# Values estimated by a neural network (not simulated directly)

[ML-r2SCAN+rVV10] BiSn2Ca (P-4m2): shear modulus G = 11.6 GPa
[ML-r2SCAN+rVV10] CoZn2Ti4C (Cmcm): shear modulus G = 73 GPa
[ML-r2SCAN+rVV10] AgY3Te4 (I4/mmm): shear modulus G = 27.9 GPa
[ML-DFT (r2SCAN)] Cs3Pb2Zr3O9I (C2/m): shear modulus G = 21.5 GPa